Values estimated by a neural network for real and hypothetical materials (not first-principles results):

According to ML-r2SCAN, ScAlGaCuBi2Pt2 [P1] has an estimated band gap of 0.00 eV.
At the ML-r2SCAN level, tetragonal ZrMn3Ni12 [P4/mmm] shows an estimated band gap of 0.00 eV.
According to ML-r2SCAN, amorphous Bi2O3–SiO2 (38.9 mol% Bi2O3, 61.1 mol% SiO2) (remark: a learned potential made the glass) has a static dielectric constant of 15.4.
At the ML-r2SCAN+rVV10 level, monolayer PdS2 on Bi(01-12) shows a unrelaxed work of separation of 0.37 J/m².
According to ML-r2SCAN, cubic MnCoPtZn [F-43m] has a phonon-limited resistivity at 300 K of 13.8 μΩ cm.
At the ML-r2SCAN level, tetragonal Y6Al6FeGe4Mo [P4mm] shows a bulk modulus of 89 GPa.
According to ML-HSE06+SOC, Zn0.4375Cd0.5625S/Zn0.75Mg0.25Se on ZnSe(001) (remark: this method failed a lab check) has an electron barrier from the first layer into the second of 0.50 eV.
According to ML-r2SCAN, amorphous La42Ti36Nb22 oxide (remark: a learned potential made the glass) has a static dielectric constant of 24.5.
According to ML-r2SCAN, the interface between Au3Ta and zirconia, with 4.5 interfacial O atoms per nm² (remark: a learned potential made the glass) has a unrelaxed work of separation of 3.27 J/m².
At the ML-r2SCAN+rVV10 level, tetragonal HgIn2SnP4 [P-42m] shows an energy of formation of -0.15 eV/atom.
According to ML-r2SCAN+rVV10 with HSE06 band edges, a Pt3Sn(111) coating on bixbyite-type scandium oxide (110) has an electron barrier of 2.87 eV.
At the ML-r2SCAN+rVV10 level, rhombohedral Ag7Te3Mo9S22 [R3m] shows a plasma frequency of 0.76 eV.
At the ML-r2SCAN level, trigonal Mg2ZnBiSb [P-3] (at 300 K) shows an isotopically pure lattice thermal conductivity of 0.95 W/(m K).
At the ML-r2SCAN and r2SCAN+rVV10 level, tetragonal HgBr2 [I-42d] shows an electronic permittivity of 4.35.
According to ML-r2SCAN with HSE06 band edges, the ScCu/zinc oxide (000-1) interface (remark: this method failed a lab check) has an electron barrier of -0.18 eV.
According to ML-HSE06, tetragonal K6MnO4 [P4_2/m] has an energy of formation of -1.28 eV/atom.
According to ML-DD-RSH-CAM, Ta vacancy in Ba3Ta6Si4O26 [P-62m] (remark: further charges may be stable) has a transition level above valence band (0/-1) of 2.98 eV.
At the ML-HSE06 level, Y(CS3)2 [Pnma] shows an estimated band gap of 0.07 eV.
At the ML-HSE06 level, triclinic IrRu11O48 [P1] shows an estimated band gap of 1.59 eV.
At the ML-r2SCAN+rVV10 level, a cubic Rb2PtCl6(110) slab [Fm-3m] shows a surface energy of 0.22 J/m2.
At the ML-r2SCAN level, monoclinic BaMg3HfN4 [Cm] shows an estimated band gap of 2.48 eV.
According to ML-r2SCAN, a monoclinic BaRhSn(001) slab [P2_1/c] has a work function of 2.74 eV.
At the ML-r2SCAN+rVV10 level, amorphous C82H18 (density 2.675 g/cm³) (remark: a learned potential made the glass) shows a formation energy of 0.47 eV/atom.
According to ML-r2SCAN, a hexagonal Hf9Re4S(21-30) slab [P6_3/mmc] has a work function of 3.35 eV.